{"compound": "Th3TiAg20", "space_group": "P-3m1", "method": "ML-DFT (r2SCAN)", "formation energy per atom [eV/atom]": -0.05}